A strontium atom occupying a silver lattice site in RbAg3S2 [C2/m] was studied in ML-r²SCAN with HSE06 band edges (remark: further charges may be stable), where its transition level above valence band (+1/0) equals 1.10 eV.
Within an ML model of a dielectric-dependent hybrid with spin–orbit coupling, the β-Ga2O3–β-AlGaO3 heterointerface grown on β-Al0.25In0.5Ga1.25O3(010) (remark: this method failed a lab check) is found to have an electron barrier from the first layer into the second of 0.99 eV.
Ba3Mn2Te4 [C2/c] was studied in ML-r²SCAN+rVV10, where its energy of formation equals -1.51 eV/atom.
Tl(0001)/ML GaTe was studied in ML-r²SCAN+rVV10, where its unrelaxed work of separation equals 0.37 J/m².